Compound & Symmetry & Functional & Solar absorptance at zero transmittance [%] \\
\hline
CaGa2Sn & P63/mmc & ML-r²SCAN & 33.3 \\
CaAg₂Ga₃ & Cmcm & ML-r²SCAN & 36.6 \\
Ta2Rh9Sb & P4/mmm & ML-r²SCAN & 37.9 \\
Sc₄Bi₄Te₃As₂P₃ & P6₃/mmc & ML-r2SCAN+rVV10 & 50.3 \\
AcEr2Ga4Co18Hg6 & P4/mmm & ML-r²SCAN & 38.5 \\
Ba₃Au₄Zn₇ & C2/m & ML-r²SCAN & 35.0 \\
ZnFe₅Co₅Ir₈Au & P4/mmm & ML-r²SCAN & 34.3 \\
YIn₃Au₆ & P31m & ML-r²SCAN & 27.0 \\
Hf2AlSi3 & Amm2 & ML-r²SCAN & 46.4 \\
Hf₈Cd₃Ni₃Ag₄ & P3̄m1 & ML-r²SCAN & 40.9 \\
Hf3Ru3GeMo2 & Cccm & ML-r²SCAN & 42.5 \\
Zr₂Zn₃Ir & R3̄m & ML-r²SCAN & 40.0 \\